Estimated by a model fitted to DFT

We ran ML-estimated r2SCAN+rVV10 on a monoclinic ZnSiO3(110)/tetragonal AgYTe2(001) stack and found that its work of separation is 0.9 J/m². When Pnma BaBr2(001) on R-3c AlF3(10-11) is calculated with ML-estimated r2SCAN+rVV10, the work of separation is 0.5 J/m².